Neural-network predictions for materials that may not exist (not first-principles results):

At the ML-r2SCAN+U level, KMo₂O₂Cl₇ [#2] shows a CB1–CB2 separation within the CBM spin channel of 0.01 eV.

According to ML-r2SCAN+U+rVV10, Cs₂SnCoCl₆ [#225] has a CB1–CB2 separation within the CBM spin channel of 0.22 eV.

At the ML-r2SCAN+U level, Ra₂V(BO₃)₂ [#12] shows a CB1–CB2 separation within the CBM spin channel of 0.45 eV.

According to ML-r2SCAN+U, Ag₃Cr(PO₄)₂ [#12] has a CB1–CB2 separation within the CBM spin channel of 0.81 eV.

At the ML-r2SCAN+U level, Mg₁₁Cu₂O₁₃ [#71] shows a CB1–CB2 separation within the CBM spin channel of 1.19 eV.

At the ML-r2SCAN+rVV10 level, Rb2CuCl4 [Pnma] shows a CB1–CB2 separation within the CBM spin channel of 0.00 eV.

According to ML-r2SCAN+U, Hg₂Co(OH)₆ [#14] has a CB1–CB2 separation within the CBM spin channel of 1.10 eV.

According to ML-r2SCAN+U, Ga3Fe2As10O30 [I4/mmm] has a CB1–CB2 separation within the CBM spin channel of 0.56 eV.

At the ML-r2SCAN+U+rVV10 level, triple perovskite Ba₃NiNb₂O₉ shows a CB1–CB2 separation within the CBM spin channel of 0.09 eV.

At the ML-r2SCAN+rVV10 level, CsCuGdCl₆ [#5] shows a CB1–CB2 separation within the CBM spin channel of 3.23 eV.

At the ML-DFT (r2SCAN) level, AgFeCr₄S₈ [#216] shows a CB1–CB2 separation within the CBM spin channel of 0.00 eV.

At the ML-DFT (r2SCAN) level, SrLaCuAlO5 [Pbcm] shows a CB1–CB2 separation within the CBM spin channel of 0.04 eV.

At the ML-r2SCAN+U level, CuWO₄ [#13] shows a CB1–CB2 separation within the CBM spin channel of 0.05 eV.

According to ML-r2SCAN+U, PdMnH2O5 [P-1] has a CB1–CB2 separation within the CBM spin channel of 0.17 eV.

At the ML-r2SCAN+U level, LaSb3MoOs4WO16 [P-1] shows a CB1–CB2 separation within the CBM spin channel of 0.07 eV.

At the ML-r2SCAN+U level, Ba4Mo3Se10 [C2] shows a CB1–CB2 separation within the CBM spin channel of 0.01 eV.